ML-r2SCAN, quasi-harmonic to first order predicts that Dy3Au3As4 (space group I-43d) has an average linear CTE at 300 K (r2SCAN) of 15.0 10⁻⁶/K.

an ML model of a learned potential predicts that amorphous Al58As28La14 oxide has a ρ of 3.80 g/cm^3.

ML-HSE06 gives Li$_{2}$SrBr$_{4}$ (space group Imma) an estimated band gap of 5.72 eV.

ML-r2SCAN predicts that K$_{7}$BaW$_{8}$O$_{24}$ (space group Pm-3m) has a bulk modulus B$_{0}$ of 221 GPa.

ML-r2SCAN+rVV10 predicts that Al$_{2}$BiSe$_{4}$ (space group P-4m2) has a G of 17.4 GPa.

ML-r2SCAN predicts that a Pt$_{2}$Ge contact on InP (100) has an interface energy E$_{int}$ of 0.30 J/m².

ML-r2SCAN gives a (121)-oriented ScCu$_{2}$O$_{3}$ surface (space group Pbcn) a surface energy γ of 1.01 J/m².

ML-HSE06 + spin-orbit coupling predicts that In0.25Al0.25Ga0.5As0.25Sb0.75/In0.125Ga0.875As0.0625Sb0.9375 on GaSb(001) (remark: this method failed a lab check) has a conduction band step from In$_{0.25}$Al$_{0.25}$Ga$_{0.5}$As$_{0.25}$Sb$_{0.75}$ to In$_{0.125}$Ga$_{0.875}$As$_{0.0625}$Sb$_{0.9375}$ of -0.07 eV.

ML-r2SCAN+rVV10 gives Na (110) deposited on bixbyite-type Sc$_{2}$O$_{3}$ (110) (remark: this method failed a lab check) a W$_{sep}$ of 0.63 J/m².

ML-HSE06 predicts that K$_{3}$Sm$_{6}$Bi$_{2}$Ir$_{3}$O$_{18}$ (space group Pnma) (remark: 4f levels left out) has an estimated band gap of 2.65 eV.

ML-r2SCAN gives the (12-32) surface of ZnGaBO4 (space group R3) an E$_{vac}$ − E$_{VBM}$ of 6.71 eV.

ML-r2SCAN gives La$_{3}$Bi$_{5}$S$_{12}$ (space group I-43m) (absolute temperature 300 K) a κ$_{lat}$ without phonon-isotope scattering of 0.94 W/mK.

ML-r2SCAN gives a (10-1)-oriented La$_{2}$ZnSiO$_{6}$ surface (space group P-1) (from the bulk band edges) an E$_{vac}$ − E$_{VBM}$ of 5.81 eV.

ML-r2SCAN+rVV10 predicts that a-Te$_{0.42}$As$_{0.33}$S$_{0.18}$Zn$_{0.07}$ (remark: a learned potential made the glass) has a formation energy of -0.02 eV per atom.

ML-r2SCAN+rVV10 gives BaCaCdCl6 (space group P-31c) a formation energy of -2.39 eV per atom.

ML-r2SCAN+rVV10 with HSE06 band edges predicts that AlAs (110) covered by MgF$_{2}$ (100) has a valence band step from AlAs to MgF$_{2}$ of -6.59 eV.